Surrogate-model predictions

| compound | method | remark | work per unit area to separate the interface into two free surfaces [J/m^2] |
|---|---|---|---|
| molybdenum diboride (10-14) [R-3m] on a vanadium diboride (10-12) [P6/mmm] substrate | ML-r2SCAN+rVV10 | - | 3.44 |
| Nb<sub>3</sub>Si(100) [P4<sub>2</sub>/n] on an iron monostannide (20-21) [P6/mmm] substrate | ML-r2SCAN+rVV10 | - | 2.9 |
| barium iodide (100) [Pnma] on a thulium oxyiodide (001) [P4/nmm] substrate | ML-r2SCAN+rVV10 | - | 0.19 |
| bismuth tantalate (010) [Pnna] on a Ge<sub>2</sub>ON<sub>2</sub>(110) [Cmc2<sub>1</sub>] substrate | ML-r2SCAN+rVV10 | - | 1.85 |
| NbGa<sub>3</sub>(001) [I4/mmm] on a ScPtSb(110) [F-43m] substrate | ML-r2SCAN+rVV10 | this method failed a lab check: work of separation | 2.2 |
| indium monotelluride (100) [Fm-3m] on a platinum(II) sulfide (101) [P4<sub>2</sub>/mmc] substrate | ML-r2SCAN+rVV10 | this method failed a lab check: work of separation | 1.09 |
| Pa-3 PdAs2(110) on P6/mmm ScB2(10-11) | ML-r2SCAN+rVV10 | - | 2.29 |
| rhenium(10-10) [P6<sub>3</sub>/mmc] on a trinickel diselenide (01-12) [R32] substrate | ML-r2SCAN+rVV10 | - | 2.85 |
| hafnium dihydride (101) [I4/mmm] on a nickel antimonide (10-11) [P6<sub>3</sub>/mmc] substrate | ML-r2SCAN+rVV10 | - | 2.43 |
| P6/mmm ZrB2(10-11) on Fm-3m SnTe(110) | ML-r2SCAN+rVV10 | this method failed a lab check: work of separation | 1.51 |
| tantalum(111) [Im-3m] on a diiridium phosphide (110) [Fm-3m] substrate | ML-r2SCAN+rVV10 | - | 5.35 |
| barium carbonate (001) [Pnma] on a lithium peroxide (0001) [P6<sub>3</sub>/mmc] substrate | ML-r2SCAN+rVV10 | - | 1.41 |